Calculated results with some random noise added

formula, system, method, remark, binding energy (attraction positive) for Si_Hf(-1) + Y_Hf(-1) → Si_Hf–Y_Hf(-2) [eV]
monoclinic HfO2, Si in place of one Hf atom paired with Y on the Hf site, approximate HSE06, some electrons of Si_Hf–Y_Hf(-2) may be the host's own, 0.08